# Machine-learning estimates for known or invented materials

ML-HSE06 hybrid DFT run on GaIn3N4 (I-42d), N vacancy (remark: further charges may be stable) finished: transition level below conduction band (+1/0) = 0.00 eV
ML-HSE06 hybrid DFT run on Sr3Ga3SbSi2O14 (P321, No. 150), arsenic-for-silicon substitution (As_Si) (remark: further charges may be stable) finished: transition level below conduction band (+1/0) = 1.29 eV
ML-HSE06 hybrid DFT run on Ti2NbP2IrO14 (P63/mmc, No. 194), phosphorus self-interstitial (P_i) (remark: further charges may be stable) finished: transition level below conduction band (+1/0) = 0.67 eV
ML-HSE06 hybrid DFT run on barium telluride (Fm-3m, No. 225), lanthanum-for-barium substitution (La_Ba) (remark: further charges may be stable) finished: transition level below conduction band (+1/0) = 0.03 eV
ML-r2SCAN with HSE06 band edges run on SmY7O12 (C2/c, No. 15), oxygen vacancy (V_O) (remark: further charges may be stable; 4f levels left out) finished: transition level below conduction band (+1/0) = 1.49 eV
ML-r2SCAN with HSE06 band edges run on CdSiN2 (I-42d, No. 122), nitrogen-on-silicon antisite (N_Si) (remark: further charges may be stable) finished: transition level below conduction band (+1/0) = 0.80 eV
ML-HSE06 hybrid DFT run on LiAg2VO4 (Pmn21, No. 31), silver vacancy (Vac_Ag) (remark: further charges may be stable) finished: transition level below conduction band (+1/0) = 2.77 eV
ML-r2SCAN+rVV10 with HSE06 band edges run on Rb2AgNbS4 (Fddd, No. 70), silver-on-niobium antisite (Ag_Nb) (remark: further charges may be stable) finished: transition level below conduction band (+1/0) = 2.73 eV
ML-r2SCAN with HSE06 band edges run on lithium disulfide (P42/mnm, No. 136), oxygen-for-sulfur substitution (O_S) (remark: further charges may be stable) finished: transition level below conduction band (+1/0) = 2.75 eV
ML-r2SCAN with HSE06 band edges run on ordered TlGa0.5Al0.5S2 (I-4, No. 82), lead-for-thallium substitution (Pb_Tl) (remark: further charges may be stable) finished: transition level below conduction band (+1/0) = 0.46 eV
ML-HSE06 hybrid DFT run on BaGeSi3O9 (P-6c2, No. 188), lanthanum-for-barium substitution (La_Ba) (remark: further charges may be stable) finished: transition level below conduction band (+1/0) = 1.08 eV
ML-DD-RSH-CAM run on HfGeS3 (Pnma), Al on Ge's site (remark: further charges may be stable) finished: transition level below conduction band (+1/0) = 0.42 eV
ML-r2SCAN with HSE06 band edges run on ZnMnO3 (R3c), interstitial O (remark: further charges may be stable) finished: transition level below conduction band (+1/0) = 1.87 eV
ML-DD-RSH-CAM run on Ca3Hf2O7 (I4/mmm, No. 139), lanthanum-for-calcium substitution (La_Ca) (remark: further charges may be stable) finished: transition level below conduction band (+1/0) = 0.48 eV
ML-r2SCAN+rVV10 with HSE06 band edges run on AgCuCdSnSe4 (I-4, No. 82), strontium-for-silver substitution (Sr_Ag) (remark: further charges may be stable) finished: transition level below conduction band (+1/0) = 0.00 eV
ML-DD-RSH-CAM run on Ra3Al2F12 (Pnnm, No. 58), fluorine vacancy (V_F) (remark: further charges may be stable) finished: transition level below conduction band (+1/0) = 2.57 eV